Machine-learning estimates, not calculations

| Crystal | Space group | System | Theory | Remark | Result |
|---|---|---|---|---|---|
| BN | - | Pd on interstitial sites in the +2 charge state, zinc-blende | ML-estimated r2SCAN | - | migration enthalpy 2.01 eV |
| alpha-quartz GeO2 | P3121 | one Ga atom in place of a host Ge atom as a nearest neighbour of a single Te atom replacing O | ML-predicted HSE06 | - | defect-pair binding energy for Ga_Ge(-1) + Te_O(0) → Ga_Ge–Te_O(-1) 0.47 eV |
| monoclinic HfO2 | - | interstitial Cu next to interstitial F | ML-HSE06 | - | binding energy (Fermi level at the host's own trapped hole's level) -0.32 eV |
| hexagonal GaN | - | Ag on Ga's site next to interstitial Cr | ML-predicted HSE06 | - | binding energy at E_F = mid-gap 2.9 eV |
| SiC | F-43m | Mo_i with charge +4, 3C | ML-HSE06 | - | rate-limiting migration barrier 3.15 eV |
| monoclinic ZrO2 | - | Ba on Zr's site next to N on O's site | surrogate HSE06 | shallow levels aren't counted | transition level above valence band (+3/+2) 1.51 eV |
| β-Ga2O3 | - | Te_O with a neighbouring V_O with charge +2 | estimated HSE06 | - | migration barrier 2.83 eV |
| C | Fd-3m | manganese hopping via vacancies, diamond-cubic, on C's site, paired with a vacancy of C, charge 0 | ML-predicted HSE06 | - | kinetic barrier to long-range diffusion 8.12 eV |
| wurtzite AlN | P63mc | nickel atom at an interstitial site beside strontium replacing an aluminum atom | surrogate HSE06 | shallow levels aren't counted | ε(0/-1) − E_V 3.27 eV |
| θ-Al2O3 | - | Na_Al substitutional defect immediately neighbouring substitutional As on the O site | estimated HSE06 | - | binding energy, neutral complex from neutral partners 4.23 eV |
| bixbyite In2O3 | Ia-3 | complex of an interstitial Be atom and Si on the O sublattice at nearest-neighbour separation | ML-estimated HSE06 | - | pair binding energy at total charge +4 -0.78 eV |
| HfZrO4 | Pc | Sc_Hf-Y_Zr pair, an ordered alloy | ML-predicted HSE06 | shallow levels aren't counted | energy of the +1/0 transition above the valence band top 0.55 eV |
| diamond cubic Si | Fd-3m | Na_i-Ni_i pair | estimated HSE06 | - | binding energy in the neutral charge state 0.06 eV |